Machine-learning estimates

When HfMoZn2Sn4 (space group P4mm) is calculated with ML-r2SCAN, the r.m.s. Fermi speed is 4.51 ×10⁵ m/s.
When AgVSe2 (space group P-6m2) is calculated with ML-r2SCAN, the r.m.s. Fermi speed is 1.77 ×10⁵ m/s.
We ran ML-r2SCAN on Ba6Ca3Sn3Ge9Au4 (space group Cm) and found that its r.m.s. Fermi speed is 3.53 ×10⁵ m/s.
When Ru2Zn2B (space group Cmcm) is calculated with ML-r2SCAN, the r.m.s. Fermi speed is 3.87 ×10⁵ m/s.
When YAuAl2 (space group Cmcm) is calculated with ML-r2SCAN, the r.m.s. Fermi speed is 6.01 ×10⁵ m/s.
When V12PtAl3 (space group Pmmm) is calculated with ML-r2SCAN, the r.m.s. Fermi speed is 1.43 ×10⁵ m/s.
We ran ML-r2SCAN on Mg8Sc4Pd2RhAu (space group P4mm) and found that its r.m.s. Fermi speed is 4.66 ×10⁵ m/s.
When RhPtAl2 (space group Pmc21) is calculated with ML-r2SCAN, the r.m.s. Fermi speed is 5.95 ×10⁵ m/s.
When AuNiIn5 (space group P4/mmm) is calculated with ML-r2SCAN, the r.m.s. Fermi speed is 10.0 ×10⁵ m/s.
We ran ML-r2SCAN on La3NiAl3Sn2 (space group P31m) and found that its r.m.s. Fermi speed is 3.42 ×10⁵ m/s.
We ran ML-r2SCAN on SrPt2Fe (space group R-3m) and found that its r.m.s. Fermi speed is 3.62 ×10⁵ m/s.
We ran ML-r2SCAN on Zr5Sc5Al12Ge2 (space group P-4) and found that its r.m.s. Fermi speed is 2.71 ×10⁵ m/s.
We ran ML-r2SCAN on La3NiFe (space group C2/m) and found that its r.m.s. Fermi speed is 2.10 ×10⁵ m/s.
When La8PtSn2 (space group C2/m) is calculated with ML-r2SCAN, the r.m.s. Fermi speed is 2.26 ×10⁵ m/s.
When Sr6Cu23As (space group Fm-3m) is calculated with ML-r2SCAN, the r.m.s. Fermi speed is 4.52 ×10⁵ m/s.
We ran ML-r2SCAN on MgPd6As4 (space group P-6m2) and found that its r.m.s. Fermi speed is 4.45 ×10⁵ m/s.
We ran ML-r2SCAN on Al4In4PtAu2 (space group Immm) and found that its r.m.s. Fermi speed is 9.7 ×10⁵ m/s.
When Cr3Co4Ga (space group I4/mmm) is calculated with ML-r2SCAN, the r.m.s. Fermi speed is 2.06 ×10⁵ m/s.
We ran ML-r2SCAN on La4Nd3In3Ni3Ir3Au (space group Imm2) and found that its r.m.s. Fermi speed is 2.88 ×10⁵ m/s.
When ZrAl4In7CuPd13 (space group P4/mbm) is calculated with ML-r2SCAN, the r.m.s. Fermi speed is 6.74 ×10⁵ m/s.
When Ca2SeGa5 (space group Cmcm) is calculated with ML-r2SCAN, the r.m.s. Fermi speed is 5.51 ×10⁵ m/s.
We ran ML-r2SCAN on LaCu2Pd2 (space group P4/nmm) and found that its r.m.s. Fermi speed is 5.15 ×10⁵ m/s.
When PtCdAu3 (space group C2/c) is calculated with ML-r2SCAN, the r.m.s. Fermi speed is 9.7 ×10⁵ m/s.
When LaRu2Be6 (space group Cmmm) is calculated with ML-r2SCAN, the r.m.s. Fermi speed is 4.51 ×10⁵ m/s.